Estimates for ideal, clean interfaces

Compound & Method & Remark & Ideal work of separation [J/m²] \\
\hline
cubic TaC (100) on monoclinic Pt$_5$Se$_4$ (001) & estimated r2SCAN+rVV10 & - & 1.44 \\
tetragonal MoO$_2$ (001) on hexagonal Hf (10$\bar{1}$0) & estimated r2SCAN+rVV10 & - & 4.28 \\
cubic NbRuSb (110) on cubic PbTiO$_3$ (110) & estimated r2SCAN+rVV10 & - & 2 \\
cubic Pd$_3$Sn (111) on cubic Ag (110) & estimated r2SCAN+rVV10 & - & 2.19 \\
Pm-3m TaIr3(100) on P42/mnm IrO2(110) & estimated r2SCAN+rVV10 & - & 4.19 \\
Fm-3m Al(111) on I-42d CuBSe2(110) & estimated r2SCAN+rVV10 & this method failed a lab check: work of separation & 0.69 \\
P63/mmc Co(0001) on P6222 TaGe2(10-11) & estimated r2SCAN+rVV10 & - & 3.28 \\
cubic Cu (111) on cubic YB$_6$ (111) & estimated r2SCAN+rVV10 & - & 2.28 \\
tetragonal FePd (001) on tetragonal Ba$_2$CaWO$_6$ (001) & estimated r2SCAN+rVV10 & this method failed a lab check: work of separation & 2.57 \\
hexagonal Ti (0001) on tetragonal Ti$_3$Ge (110) & estimated r2SCAN+rVV10 & - & 3.83 \\
hexagonal ZrB$_2$ (10$\bar{1}$1) on orthorhombic PtO$_2$ (010) & estimated r2SCAN+rVV10 & this method failed a lab check: work of separation & 4.54 \\
cubic ScAl$_3$ (111) on hexagonal Cd (0001) & estimated r2SCAN+rVV10 & - & 1.56 \\